Surrogate-model predictions

{"formula": "monoclinic HfO2", "sg": "P21/c", "case": "1NN complex of the Fe_i defect with the Cu interstitial", "xc": "ML-predicted HSE06", "remark": "shallow levels aren't counted", "thermodynamic -1/-2 level above the valence band [eV]": 5.57}